Neural-network predictions.

[ML-r2SCAN, quasi-harmonic to first order] HfP (space group Fm-3m): mean linear thermal expansion coefficient at room temperature from r2SCAN = 8.0 ppm/K